| Formula | Method | Remark | Work of separation [J/m2] |
|---|---|---|---|
| P-3m1 Nd2O2S(0001) on P3221 SiO2(10-10) | ML-r2SCAN+rVV10 | this method failed a lab check | 2.79 |
| P63mc BeO(10-10) on R-3m Bi2Se3(0001) | ML-r2SCAN+rVV10 | this method failed a lab check | 0.30 |
| TaC(100)/RbNdSe$_2$(10-14) interface | ML-r2SCAN+rVV10 | this method failed a lab check | 0.75 |
| Cu$_6$Sn$_5$(100)/Ba$_2$OTe(001) interface, fit 2 | ML-r2SCAN+rVV10 | this method failed a lab check | 0.66 |
| NbFeSb(100)/GaAs(100) interface | ML-r2SCAN+rVV10 | this method failed a lab check | 2.64 |
| RbCl(100)/Nb$_5$Te$_4$(110) interface | ML-r2SCAN+rVV10 | this method failed a lab check | 0.33 |
| PtSi(011)/Gd$_2$O$_3$(110) interface | ML-r2SCAN+rVV10 | this method failed a lab check | 1.91 |
| Bi$_2$Te$_3$(0001)/CaGe$_2$O$_5$(10-1) interface | ML-r2SCAN+rVV10 | this method failed a lab check | 0.36 |